| crystal | symmetry | functional | result |
|---|---|---|---|
| Mo11Si | Immm | ML-DFT (r2SCAN) | bulk modulus 265 GPa |
| Ti2Ga3Al3 | Pmmm | ML-DFT (r2SCAN) | plasma frequency 5.7 eV |